Estimates, from a fitted model

# ML-estimated band gap energy [eV]; ML-estimated highest optical phonon frequency [cm⁻¹]
LiO6Se2Y (space group Pna21) | 5.04 880
Tl0.7Na0.3AgSe | 0.92 190
AlPrSr2Te5 | 1.52 290
Cs1.2Y0.1Nb0.9Cl6 | 2.92 380
Ba4Hf3O10 | 5.03 640
Br4Cu2Fe | 2.72 230
Sr2MgO2Cl2 | 5.61 510
LiSiB5.92Ge0.08 | 2.19 980